Surrogate-model predictions

Within ML-estimated r²SCAN+rVV10, the FeNi(100)/LaCrO3(100) interface (remark: this method failed a lab check: work of separation) is found to have a work per unit area to separate the interface into two free surfaces of 1.42 J/m^2.
the V3S(110)/SrCaGe(100) interface was studied in ML-estimated r²SCAN+rVV10 (remark: this method failed a lab check: work of separation), where its work per unit area to separate the interface into two free surfaces equals 1.18 J/m^2.